Estimated by a model fitted to DFT

## trigonal PtSe2(0001)/trigonal La2O2Se(01-11) interface
estimated r2SCAN+rVV10 results
remark: this method failed a lab check: work of separation
ideal work of separation: 0.43 J m-2

## monoclinic Zn3Mo2O9(001)/cubic Ge(111) interface
estimated r2SCAN+rVV10 results
ideal work of separation: 1.17 J m-2

## cubic YIr2(110)/D03 LaMg3(110) interface
estimated r2SCAN+rVV10 results
ideal work of separation: 3.47 J m-2

## tetragonal TaO2(100)/cubic Mg2Sn(110) interface
estimated r2SCAN+rVV10 results
remark: this method failed a lab check: work of separation
ideal work of separation: 1.24 J m-2

## cubic SrPd2(111)/cubic ZrRh3(110) interface
estimated r2SCAN+rVV10 results
ideal work of separation: 2.4 J m-2

## hexagonal Be(0001)/tetragonal Ba2ZnN2(101) interface
estimated r2SCAN+rVV10 results
remark: this method failed a lab check: work of separation
ideal work of separation: 0.82 J m-2

## cubic YIr2(100)/orthorhombic SrH2(100) interface
estimated r2SCAN+rVV10 results
remark: this method failed a lab check: work of separation
ideal work of separation: 1.94 J m-2

## rhombohedral GeTe(11-20)/rhombohedral AlF3(10-14) interface
estimated r2SCAN+rVV10 results
ideal work of separation: 0.37 J m-2

## Fd-3m LuIr2(100) on Pm-3m Pd3Sn(110)
estimated r2SCAN+rVV10 results
ideal work of separation: 3.71 J m-2

## tetragonal Nb3Si(100)/delafossite PtCoO2(0001) interface
estimated r2SCAN+rVV10 results
ideal work of separation: 6.05 J m-2

## fcc Pd(111)/rhombohedral RbLaS2(0001) interface
estimated r2SCAN+rVV10 results
remark: this method failed a lab check: work of separation
ideal work of separation: 0.35 J m-2

## hexagonal Cd(0001)/B2 ErMg(100) interface
estimated r2SCAN+rVV10 results
ideal work of separation: 1.93 J m-2

## fcc Cu(100)/orthorhombic BaNb2O6(010) interface
estimated r2SCAN+rVV10 results
remark: this method failed a lab check: work of separation
ideal work of separation: 0.85 J m-2

## D022 NbGa3(001)/tetragonal Ta2B(001) interface
estimated r2SCAN+rVV10 results
ideal work of separation: 4.41 J m-2

## R-3m B6As(10-11) on Pnnm CaCl2(010)
estimated r2SCAN+rVV10 results
ideal work of separation: 0.79 J m-2

## Ta2O5(110) covered by Na(110)
estimated r2SCAN+rVV10 results
remark: this method failed a lab check: a work of adhesion's change between two substrates
ideal work of separation: 1.26 J m-2

## cubic KZnF3(100)/cubic InP(110) interface
estimated r2SCAN+rVV10 results
ideal work of separation: 0.71 J m-2

## tetragonal BaTiO3(210)/tetragonal PbTiO3(210) interface
estimated r2SCAN+rVV10 results
ideal work of separation: 3.08 J m-2

## cubic Laves phase PrPt2(110)/cubic Cu3NbS4(110) interface
estimated r2SCAN+rVV10 results
remark: this method failed a lab check: work of separation
ideal work of separation: 1.79 J m-2

## RuO2(100) covered by CuZn(110)
estimated r2SCAN+rVV10 results
remark: this method has passed no lab check, and failed one on pairs that react
ideal work of separation: 1.93 J m-2

## fcc Pt(111)/hexagonal LaGa2(10-12) interface
estimated r2SCAN+rVV10 results
ideal work of separation: 3.61 J m-2

## fcc Co(100)/spinel ZnAl2S4(111) interface
estimated r2SCAN+rVV10 results
remark: this method failed a lab check: work of separation
ideal work of separation: 1.48 J m-2

## LaScO3(100) covered by Li(110)
estimated r2SCAN+rVV10 results
remark: this method failed a lab check: a work of adhesion's change between two substrates
ideal work of separation: 1.19 J m-2

## L12 NbRh3(110)/tetragonal Cu2S(100) interface
estimated r2SCAN+rVV10 results
remark: this method failed a lab check: work of separation
ideal work of separation: 2.48 J m-2

## rock-salt ThP(100)/hexagonal perovskite Ba5Ta4O15(0001) interface
estimated r2SCAN+rVV10 results
remark: this method failed a lab check: work of separation
ideal work of separation: 0.62 J m-2

## cubic PdCu3(110)/orthorhombic Ba2ZnBi2(110) interface
estimated r2SCAN+rVV10 results
remark: this method failed a lab check: work of separation
ideal work of separation: 1.57 J m-2

## α-Ga(001)/antifluorite Rh2P(111) interface
estimated r2SCAN+rVV10 results
ideal work of separation: 2.2 J m-2

## cubic Laves phase PrPt2(111)/ε-GaSe(0001) interface
estimated r2SCAN+rVV10 results
remark: this method failed a lab check: work of separation
ideal work of separation: 1.05 J m-2

## cubic MgAg(110)/orthorhombic Y3Ge4(001) interface
estimated r2SCAN+rVV10 results
ideal work of separation: 1.62 J m-2

## cubic HfW2(111)/tetragonal BiOBr(001) interface
estimated r2SCAN+rVV10 results
remark: this method failed a lab check: work of separation
ideal work of separation: 0.94 J m-2

## cubic CoAl(100)/tetragonal HgCdTe2(001) [zincblende (100)] interface
estimated r2SCAN+rVV10 results
remark: this method failed a lab check: work of separation
ideal work of separation: 2.81 J m-2

## tetragonal ZrAl3(001)/bcc V(110) interface
estimated r2SCAN+rVV10 results
ideal work of separation: 4.01 J m-2